Estimates from a network trained on simulations for possibly hypothetical materials:

## hexagonal Nb2 P1 Ti1 in P63/mmc, #194, neutral vacancy on the Ti sublattice (V_Ti), Ti-rich conditions
ML-r2SCAN results
formation enthalpy: 2.7 eV

## CsLaSe2 in R-3m
ML-HSE06 results
optical permittivity ε_opt: 4.7

## Sr(001) in contact with Ta2O5(100)
ML-r²SCAN+rVV10 with HSE06 band edges results
n-SBH: 0.4 eV

## amorphous Ge–Si–Se (13 at.% Ge, 16 at.% Si and 71 at.% Se)
ML-r²SCAN+D3 results
remark: a learned potential made the glass
energy of formation: -0.3 eV atom⁻¹

## interface of GaSb0.8125As0.1875 with AlAs, strained to InP (001)
ML-HSE06 + SOC results
remark: this method failed a lab check
band offset CBM(second layer) − CBM(first layer): -0.1 eV

## cubic Cu3 La2 Sc1 Sn2 in Fm-3m, #225
ML-r2SCAN results
free-carrier plasma frequency: 2.8 eV

## Sr2ZnF6 in P21/c, (10-2) surface, from the bulk band edges
ML-r²SCAN+U results
E_vac − E_VBM: 8.0 eV

## interface of In0.6875Al0.3125As0.375Sb0.625 with GaSb, strained to ZnTe (001)
ML-HSE06 + SOC results
remark: this method failed a lab check
band offset VBM(first layer) − VBM(second layer): -0.2 eV

## cubic ScAl3(100)/orthorhombic LaGaO3(001)
ML-r²SCAN+rVV10 with HSE06 band edges results
remark: this method failed a lab check
n-SBH: 1.5 eV

## tetragonal Ge2 Ta1 Ti2 in P4/mbm, #127
ML-r2SCAN results
modulus of elasticity in shear: 101 GPa

## Be3ZnGaCN5 in P-421m
ML-r²SCAN+rVV10 results
valence-band hole effective mass: 1.1 m_e

## cubic Ca1 Mg1 Te2 in Fd-3m, #227
ML-r²SCAN+rVV10 results
predicted bandgap: 2.0 eV

## rhombohedral Hg3 Mn10 O25 Sb1 in R-3, #148
ML-r²SCAN+U and HSE06 results
static ε_r: 14

## orthorhombic Bi2WO6 (bismuth tungstate) in Cmce, #64
ML-r²SCAN+U results
incompressibility: 103 GPa

## tetragonal Mn2 Ru1 V3 in P4/mmm, #123, (111) surface
ML-r2SCAN results
WF: 4.0 eV

## LaMgPd4Ge2 in P-6m2
ML-r2SCAN results
free-carrier plasma frequency: 5.3 eV

## Tm3GaC in Pm-3m
ML-HSE06 results
remark: 4f levels left out
predicted bandgap: 0.0 eV

## kumtyubeite (Ca5Si2O8F2)
ML-r2SCAN results
remark: without LO-TO splitting
highest Γ-point phonon frequency: 996 cm^-1

## monoclinic Ga5 O17 Sc4 Si1 Y1 in Pm, #6
ML-r2SCAN results
optical permittivity ε_opt: 3.9

## rhombohedral Al2O3(01-12) covered by cubic SrTe(100), lattice match 3
ML-r²SCAN+rVV10 with HSE06 band edges results
band offset VBM(film) − VBM(substrate): 3.5 eV

## crystalline MoAuN2/a-ZrO2 interface
ML-r2SCAN results
remark: a learned potential made the glass
unrelaxed W_sep: 1.8 J/m^2

## monoclinic Fe1 Ni1 Ti1 in P21/c, #14, (10-1) surface
ML-r2SCAN results
WF: 4.0 eV

## amorphous Si-Al-Y-O-N (cation ratio Si:Al:Y = 58:29:13, N/(N+O) = 0.13)
ML-r2SCAN results
remark: a learned potential made the glass
predicted electronic gap counting tail states: 3.9 eV

## monoclinic As2 Bi1 Se3 Y6 in C2/m, #12
ML-HSE06 results
predicted bandgap: 0.0 eV

## orthorhombic LiHPO3·2H2O in P212121, #19
ML-r2SCAN results
ΔH_f: -1.5 eV atom⁻¹

## Cs3Al6BiPb3Br30 in Pmmm
ML-r²SCAN+rVV10 results
predicted bandgap: 3.3 eV

## K5Co8S10 in P1, (11-1) surface
ML-r²SCAN+rVV10 results
E_vac − E_VBM: 3.9 eV

## Ir2Al8Ge in C2/m
ML-r2SCAN results
incompressibility: 129 GPa

## hexagonal N2 Re2 V1 in P63/mmc, #194, (10-10) surface
ML-r2SCAN results
E_surf: 3.0 J/m^2

## Cu (copper), isolated Sn solute atom
ML-r2SCAN results
enthalpy of dissolution of the solute from its elemental form: 0.5 eV

## amorphous Hf81C19 at 2.652 g/cm³
ML-r2SCAN results
remark: a learned potential made the glass
low-frequency dielectric constant: 17

## monoclinic Bi1 La6 Sb3 Te2 in C2/m, #12
ML-HSE06 results
predicted bandgap: 0.0 eV